Learned estimates of DFT results for known or invented materials:

We ran ML-r²SCAN on the interface between crystalline HfTaN2 and amorphous SiO2 (remark: a learned potential made the glass; this method failed a lab check) and found that its effective work function is 4.52 eV.
We ran ML-r2SCAN+rVV10 with HSE06 band edges on the Td-MoTe2/single-layer WSi2N4 contact (remark: this method failed a lab check) and found that its electron barrier is 1.68 eV.
We ran ML-r2SCAN+rVV10 on Sr8Mg3CdSb8 (P-4n2, No. 118) and found that its mean lattice thermal conductivity with one isotope of each element at 300 K by the Boltzmann equation in r2SCAN is 1.61 W/(m K).
When the GaAs1−xSbx (x = 0.375)/InxGa1−xAs (x = 0.25) heterojunction, coherently strained to (001)-oriented In0.375Al0.625As is calculated with ML-HSE06+SOC (remark: this method failed a lab check), the electron barrier from the first layer into the second is -0.31 eV.